Estimated by a model fitted to DFT

[ML-estimated r2SCAN+rVV10] SrO(100) covered by HfH2(112) (remark: this method failed a lab check: work of separation): ideal work of separation = 1.04 J/m²